Estimates, from a fitted model

For each compound: ML-estimated energy gap [eV]; ML-estimated Debye temperature [kelvin]; ML-estimated total thermal conductivity [W/(m K)]
CsCuTaS3: 1.39 197 0.82
SrHo6Mn6Ga2O25: 2.14 500 2.50
Al3Tl3In4Se12: 2.23 164 0.462
MnH4NBr3: 4.35 199 1.16
Ag3Fe(CN)6 (silver hexacyanoferrate(III)): 4.07 207 1.39
Sr2FePO6 (No. 87): 2.29 495 4.40
Ba2SrWO6 (No. 225): 3.64 305 1.62
Cs2CuSiS4: 2.80 181 0.73
SeB13: 2.67 1102 35.6
BaLi2SiTe4: 1.84 173 1.19
GdV3O9: 2.70 355 2.57
Mg0.4Ca0.6F2: 11.39 494 5.00
Co0.3Zn0.7Br2: 3.74 148 1.52
BiSeCl (bismuth selenide chloride) (No. 62): 1.56 149 0.92
NaCr(PS3)2: 1.63 240 1.92
Ba0.97Bi0.03Se (No. 225): 3.19 201 3.17
FeIr(SO3)3: 2.39 328 3.56
Tl2FeGe3S8: 2.02 206 0.92
Zr0.75Ti0.25NBr: 1.81 256 4.63
Na1.2Y0.09Nb0.91Cl6 (No. 14): 2.80 183 0.80
As6Pd7S11O13: 1.75 211 5.1
CdGa2Hg4S8 (No. 216): 1.92 184 0.66
Be0.8Cu0.2O: 3.38 861 22.4
AgCrSnO4: 2.31 388 3.35